According to ML-r2SCAN meta-GGA, amorphous SiO2/HfO2 with an oxide layer of 75% Ac and 25% Ca (remark: a learned potential made the glass; this method failed a lab check; the HfO2 is largely crystalline) has a ΔVt of -0.688 V.